Output of a DFT surrogate for known or invented materials.

KAgSe2 (space group P1), (2-10) surface by ML-DFT-r2SCAN -> valence band maximum below the vacuum level 4.4 eV
rhombohedral PbIn3O6(0001) (space group R-3, #148) by ML-DFT-r2SCAN -> valence band maximum below the vacuum level 5.3 eV
cubic CrAsTe(100) (space group P213, #198) by ML-DFT-r2SCAN -> valence band maximum below the vacuum level 5.0 eV
trigonal Ca3Mg2Cu2P4(10-10) (space group P-3m1, #164) by ML-r2SCAN+rVV10 -> valence band maximum below the vacuum level 2.9 eV
triclinic Ti4V4Re2O25(10-1) (space group P-1, #2) by ML-DFT-r2SCAN -> valence band maximum below the vacuum level 8.3 eV
P2Br4 (space group P21/c), (100) surface by ML-r2SCAN+rVV10 -> valence band maximum below the vacuum level 6.1 eV
triclinic Rb2Ca2P2Au2S11(001) (space group P-1, #2) by ML-r2SCAN+rVV10 -> valence band maximum below the vacuum level 5.3 eV
PtSc2S4 (space group Immm), (112) surface by ML-r2SCAN+rVV10 -> valence band maximum below the vacuum level 5.5 eV
monoclinic Ni2FeO3(10-1) (space group C2/m, #12) by ML-DFT-r2SCAN -> valence band maximum below the vacuum level 3.6 eV
tetragonal Rb2AgVO4(100) (space group P4/mmm, #123) by ML-DFT-r2SCAN -> valence band maximum below the vacuum level 4.2 eV
RbBiSnBr6 (space group P312), (11-22) surface by ML-r2SCAN+rVV10 -> valence band maximum below the vacuum level 6.1 eV
monoclinic Rb2VBi2Cl10(11-1) (space group C2/c, #15) by ML-DFT-r2SCAN -> valence band maximum below the vacuum level 4.9 eV
tetragonal Fe2Si2O7(101) (space group P43212, #96) by ML-r2SCAN+rVV10 -> valence band maximum below the vacuum level 7.1 eV
Si3N4 (space group Cmcm), (010) surface by ML-DFT-r2SCAN -> valence band maximum below the vacuum level 6.1 eV
LiAl2AsS2 (space group P1), (100) surface by ML-DFT-r2SCAN -> valence band maximum below the vacuum level 5.7 eV
monoclinic TiV2O6(11-1) (space group P2/c, #13) by ML-r2SCAN+U -> valence band maximum below the vacuum level 6.0 eV
monoclinic BeAs2(110) (space group C2/c, #15) by ML-r2SCAN+rVV10 -> valence band maximum below the vacuum level 5.0 eV
rhombohedral Cd6WO6F6(0001) (space group R-3, #148) by ML-r2SCAN+rVV10 -> valence band maximum below the vacuum level 7.5 eV
hexagonal LuBO3(10-11) (space group P63/m, #176) by ML-DFT-r2SCAN -> valence band maximum below the vacuum level 6.0 eV
Sr2YSbO6 (space group P21/c), (111) surface by ML-DFT-r2SCAN -> valence band maximum below the vacuum level 5.8 eV
triclinic Ti4SnSe10(-111) (space group P-1, #2) by ML-DFT-r2SCAN -> valence band maximum below the vacuum level 5.7 eV
delta-Y2Si2O7(010) (space group Pnma, #62) by ML-r2SCAN+rVV10 -> valence band maximum below the vacuum level 5.1 eV
monoclinic Y10In5Ag5Te16Se4(110) (space group C2/c, #15) by ML-DFT-r2SCAN -> valence band maximum below the vacuum level 4.8 eV
monoclinic NaMgWN3(131) (space group C2/m, #12) by ML-DFT-r2SCAN -> valence band maximum below the vacuum level 4.5 eV